Machine-learning estimates, not calculations

Q: What does ML-estimated r²SCAN+rVV10 give for F-43m AlP(100) on F-43m BP(110)?
A: The work of separation is 1.98 J/m².

Q: What does ML-estimated r²SCAN+rVV10 give for Ta5Si3(101) on top of B13C2(0001)?
A: The work of separation is 4.38 J/m².

Task: estimate the ML-estimated r²SCAN+rVV10 result for Ta4AlC3(0001) on top of ScPt(110).
Answer: work of separation 3.68 J/m²

Task: estimate the ML-estimated r²SCAN+rVV10 result for Co2FeAl(110) on top of Ba3SnO(110).
Answer: work of separation 1.16 J/m²

Task: estimate the ML-estimated r²SCAN+rVV10 result for WSi2(001) on top of CdTe(110) (remark: this method failed a lab check: work of separation).
Answer: work of separation 0.87 J/m²

Task: estimate the ML-estimated r²SCAN+rVV10 result for SrMg(110) on top of Au(111).
Answer: work of separation 2.53 J/m²

Task: estimate the ML-estimated r²SCAN+rVV10 result for P-6m2 ZrTe(11-20) on P63/mmc Ru(10-11).
Answer: work of separation 3.3 J/m²

Q: What does ML-estimated r²SCAN+rVV10 give for hexagonal NbN(10-11) on top of MgB4(100) (remark: this method failed a lab check: work of separation)?
A: The work of separation is 2.96 J/m².

Task: estimate the ML-estimated r²SCAN+rVV10 result for Ti(10-10) on top of VIr3(110).
Answer: work of separation 6.47 J/m²

Q: What does ML-estimated r²SCAN+rVV10 give for Pm-3m YZn(100) on P4/nmm SnO(001) (remark: this method failed a lab check: work of separation)?
A: The work of separation is 1.05 J/m².

Q: What does ML-estimated r²SCAN+rVV10 give for FeRh(111) on top of Os(0001)?
A: The work of separation is 4.56 J/m².

Q: What does ML-estimated r²SCAN+rVV10 give for the interface between Y(0001) and VC(001) (remark: this method has passed no lab check, and failed one on pairs that react)?
A: The work of separation is 2.86 J/m².